{"formula": "osmium(0001) on sodium fluoride (001)", "xc": "ML-r²SCAN+rVV10 with HSE06 band edges", "electron barrier height [eV]": 4.84}
{"formula": "zirconium(0001) on lithium niobate (11−20)", "xc": "ML-r²SCAN+rVV10 with HSE06 band edges", "electron barrier height [eV]": 0.69}
{"formula": "Tl(0001) on ZrSiO4(101) (zircon structure)", "xc": "ML-r²SCAN+rVV10 with HSE06 band edges", "electron barrier height [eV]": 2.65}
{"formula": "tin(100) on Sr-ended strontium hafnate (010)", "xc": "ML-r²SCAN+rVV10 with HSE06 band edges", "electron barrier height [eV]": 2.17}
{"formula": "nickel(111) on calcium carbonate (10−14)", "xc": "ML-r²SCAN+rVV10 with HSE06 band edges", "electron barrier height [eV]": 3.71}
{"formula": "AgMg(110) on β-gallia-type gallium oxide (010)", "xc": "ML-r²SCAN+rVV10 with HSE06 band edges", "electron barrier height [eV]": 0.70}
{"formula": "platinum(001) on calcium zirconate (001)", "xc": "ML-r²SCAN+rVV10 with HSE06 band edges", "electron barrier height [eV]": 2.63}
{"formula": "lead(001) on cadmium fluoride (110)", "xc": "ML-r²SCAN+rVV10 with HSE06 band edges", "electron barrier height [eV]": 0.54}
{"formula": "titanium(0001) on tantalum pentoxide (111)", "xc": "ML-r²SCAN+rVV10 with HSE06 band edges", "electron barrier height [eV]": 0.57}
{"formula": "iridium(001) on β-gallia-type gallium oxide (100)", "xc": "ML-r²SCAN+rVV10 with HSE06 band edges", "electron barrier height [eV]": 0.85}
{"formula": "NiAl(110) on BaO(001) (rock salt structure)", "xc": "ML-r²SCAN+rVV10 with HSE06 band edges", "electron barrier height [eV]": 0.83}
{"formula": "Cd(0001) on Al2SiO5(101) (andalusite structure)", "xc": "ML-r²SCAN+rVV10 with HSE06 band edges", "electron barrier height [eV]": 2.43}
{"formula": "AgMg(110) on sodium tantalate (001)", "xc": "ML-r²SCAN+rVV10 with HSE06 band edges", "electron barrier height [eV]": 0.00}
{"formula": "scandium trialuminide (111) on polar orthorhombic hafnia-type zirconia(210)", "xc": "ML-r²SCAN+rVV10 with HSE06 band edges", "electron barrier height [eV]": 1.42}
{"formula": "aluminum(001) on polar orthorhombic hafnia-type zirconia(210)", "xc": "ML-r²SCAN+rVV10 with HSE06 band edges", "electron barrier height [eV]": 1.34}
{"formula": "niobium(110) on rutile-type germanium dioxide (110)", "xc": "ML-r²SCAN+rVV10 with HSE06 band edges", "electron barrier height [eV]": 0.49}
{"formula": "copper(001) on corundum-type indium oxide (01−12)", "xc": "ML-r²SCAN+rVV10 with HSE06 band edges", "electron barrier height [eV]": -0.09}
{"formula": "indium(101) on strontium fluoride (111)", "xc": "ML-r²SCAN+rVV10 with HSE06 band edges", "electron barrier height [eV]": 3.13}
{"formula": "osmium(0001) on yttrium disilicate (110)", "xc": "ML-r²SCAN+rVV10 with HSE06 band edges", "electron barrier height [eV]": 2.64}
{"formula": "CuAu(101) on YLF(101)", "xc": "ML-r²SCAN+rVV10 with HSE06 band edges", "electron barrier height [eV]": 4.54}
{"formula": "nickel monoaluminide (110) on lanthanum scandate (100)", "xc": "ML-r²SCAN+rVV10 with HSE06 band edges", "electron barrier height [eV]": 2.21}
{"formula": "CoAl(110) on MoO3(100) (molybdite structure)", "xc": "ML-r²SCAN+rVV10 with HSE06 band edges", "electron barrier height [eV]": 0.33}
{"formula": "lanthanum(111) on potassium bromide (001)", "xc": "ML-r²SCAN+rVV10 with HSE06 band edges", "electron barrier height [eV]": 1.06}
{"formula": "cerium(001) on aluminum fluoride (11−20)", "xc": "ML-r²SCAN+rVV10 with HSE06 band edges", "electron barrier height [eV]": 2.31}
{"formula": "Pd(111) on SnO2(100) (rutile structure)", "xc": "ML-r²SCAN+rVV10 with HSE06 band edges", "electron barrier height [eV]": 0.09}
{"formula": "Ag(111) on MgWO4(−111) (wolframite structure)", "xc": "ML-r²SCAN+rVV10 with HSE06 band edges", "electron barrier height [eV]": 0.63}
{"formula": "rhodium(111) on magnesium oxide (001)", "xc": "ML-r²SCAN+rVV10 with HSE06 band edges", "electron barrier height [eV]": 3.89}
{"formula": "Fe(110) on Ca-ended CaZrO3(010) (orthorhombic perovskite structure)", "xc": "ML-r²SCAN+rVV10 with HSE06 band edges", "electron barrier height [eV]": 1.58}
{"formula": "nickel(001) on BaO-ended barium stannate (001)", "xc": "ML-r²SCAN+rVV10 with HSE06 band edges", "electron barrier height [eV]": -0.28}
{"formula": "Sn(100) on Si3N4(0001) (α-silicon nitride structure)", "xc": "ML-r²SCAN+rVV10 with HSE06 band edges", "electron barrier height [eV]": 4.04}
{"formula": "Au(001) on AlN(10−10) (wurtzite structure)", "xc": "ML-r²SCAN+rVV10 with HSE06 band edges", "electron barrier height [eV]": 3.43}
{"formula": "vanadium(110) on antimony trioxide (100)", "xc": "ML-r²SCAN+rVV10 with HSE06 band edges", "electron barrier height [eV]": 1.00}